Output of a DFT surrogate

- tungsten(110) on top of CoO-terminated PtCoO2(01−11): ML-r2SCAN+rVV10 (remark: this method failed a lab check) reversible work per unit area to separate the interface into two free surfaces 3.9 J/m²
- AgMg(110) on LaAlO3(11−20) (rhombohedral perovskite structure): ML-r2SCAN+rVV10 (remark: this method failed a lab check) reversible work per unit area to separate the interface into two free surfaces 1.1 J/m²
- CuZn(110) on top of tungsten trioxide (010): ML-r2SCAN+rVV10 (remark: this method failed a lab check) reversible work per unit area to separate the interface into two free surfaces 0.7 J/m²
- titanium aluminide (101) on top of Zr-terminated zirconium diboride (0001): ML-r2SCAN+rVV10 (remark: this method failed a lab check) reversible work per unit area to separate the interface into two free surfaces 3.9 J/m²
- indium(101) on top of B-terminated hafnium diboride (0001): ML-r2SCAN+rVV10 (remark: this method failed a lab check) reversible work per unit area to separate the interface into two free surfaces 2.4 J/m²
- gold(001) on top of zinc aluminate (001): ML-r2SCAN+rVV10 (remark: this method failed a lab check) reversible work per unit area to separate the interface into two free surfaces 0.8 J/m²
- antimony(0001) on top of dimolybdenum nitride (101): ML-r2SCAN+rVV10 (remark: this method failed a lab check) reversible work per unit area to separate the interface into two free surfaces 1.4 J/m²
- zirconium(0001) on top of boron oxide (01−11): ML-r2SCAN+rVV10 (remark: this method failed a lab check) reversible work per unit area to separate the interface into two free surfaces 1.3 J/m²